Machine-learning estimates, not calculations

Formula & System & Theory & Remark & Result \\
\hline
monoclinic hafnium dioxide & vacancy–Lu complex (Vac$_{Hf}$–Lu$_{Hf}$) & ML-estimated HSE06 & shallow levels aren't counted & charge-state transition level (1-/3-) referenced to the VBM 2.18 eV \\
α-gallium(III) nitride & O–Be complex (O$_{i}$–Be$_{Ga}$) & ML-estimated HSE06 & - & binding energy (positive = bound) for neutral defects 1.43 eV \\
monoclinic zirconium oxide & vacancy–Sr complex (Vac$_{Zr}$–Sr$_{Zr}$) & ML-predicted HSE06 & - & binding energy (positive = bound) for (Sr$_{Zr}$–Vac$_{Zr}$)[2-] from Sr$_{Zr}$[2-] + Vac$_{Zr}$[0] 1.11 eV \\